Calculated results with some random noise added

{"compound": "HfO2", "space_group": "Pca21", "system": "Ti migration by the interstitial mechanism, polar orthorhombic, charge +4", "method": "approximate r2SCAN", "kinetic barrier to long-range diffusion (along [0 0 1]) [eV]": 2.88}
{"compound": "zinc-blende CdTe", "system": "interstitial Ge atoms [+2]", "method": "approximate r2SCAN", "migration barrier (in all three dimensions) [eV]": 0.9}
{"compound": "TiO2", "space_group": "P42/mnm", "system": "Si substituting Ti and migrating via a Ti vacancy carrying total charge -4, rutile", "method": "approximate r2SCAN", "migration barrier (in all three dimensions) [eV]": 1.44}
{"compound": "fluorite CaF2", "system": "Ti on Ca moving with a neighbouring V_Ca in charge state 0", "method": "approximate r2SCAN", "migration barrier (in all three dimensions) [eV]": 1.73}